Estimates, from a fitted model

# ML-estimated band gap [electron-volts]; ML-estimated bulk modulus [GPa]; ML-estimated fusion temperature [K]; ML-estimated thermal conductivity [W/(m K)]
Bi2Se2.4S0.6: 0.39, 42.5, 983, 0.89
EuHfO3: 2.3, 159, 2659, 4.44
IrAs3P3: 0.61, 125, 1324, 10.9
GaNb4C1.2Se6.8: 0.32, 91, 1563, 1.76
CsLa2Br7: 5.4, 19.4, 1006, 0.50
NaSc0.3Tm0.7Se2O6 [Pnma]: 5.1, 45.1, 1076, 1.44
Li0.95Zn0.1Ge1.9Ga0.05N3: 3.8, 139, 1590, 16.7
Cs2OCuTe4: 0.79, 17.6, 811, 0.63
La2Ag2Sn2HgS9: 2.0, 54, 1175, 0.58
Mg2Ge0.87Si0.13: 0.70, 54, 1337, 4.08
CaZn0.4Cu0.6SeO: 1.8, 74, 1448, 1.85
SnH5CI2.7Br0.3N2: 1.6, 9.9, 533, 1.12
Ca1.88Eu0.12GeSi2S7: 2.8, 43.6, 1184, 1.22
H8LaMg2Rb: 3.7, 32.9, 962, 2.63
Rb2Te4ZnSn: 1.2, 16.3, 1000, 0.65
B6P0.92N0.08: 3.2, 186, 2394, 60
Cs2AgBi0.08Sb0.92Br6: 2.1, 22.9, 802, 0.374
Cs4SnF6: 5.4, 19.5, 814, 0.485
Si2Os: 0.9, 222, 1932, 19.9
In0.6Sb1.4Se0.3: 0.54, 31.4, 812, 1.59
Rb2TeCl4.94I1.06: 2.1, 15.6, 853, 0.483
CuGa0.6In0.4Te2 [I-42d]: 1.2, 46.6, 1054, 3.74
MgBi4S7: 1.0, 49.0, 1128, 0.86
Sr3Hf1.83Sn0.17S7: 1.8, 69, 1768, 1.10